A fitted model's guesses for known or invented materials.

ML-r²SCAN+rVV10 predicts that TiAgPSe5 [P-1, #2] has a hole mass of 1.6 m_e.
ML-r²SCAN with HSE06's shift predicts that Ca-doped ZrO2 glass (22 cation % Ca) (remark: a learned potential made the glass; this method failed a lab check) has a predicted Tauc gap of 5.2 eV.